crystal & space group & theory & result \\
\hline
calcium gallium sulfide (CaGa$_{4}$S$_{7}$) & Pmn2$_{1}$ & ML-DFT (r2SCAN) & Fröhlich coupling constant α for holes 3.09 \\
cadmium molybdenum nitride (CdMoN$_{2}$) & P6$_{3}$mc & ML-DFT (r2SCAN) & vibrational contribution to the free energy at 100 K 67.4 meV/atom \\
Ag$_{3}$BrCl$_{2}$ & Cc & ML-r2SCAN+rVV10 shifted to the HSE06 gap & static index of refraction (electronic only) 2.01 \\
yttrium iridium arsenide (Y$_{4}$Ir$_{7}$As$_{6}$) & P-1 & ML-DFT (r2SCAN) & electrical resistivity times electron MFP 36.0 ×10⁻¹⁶ Ω m² \\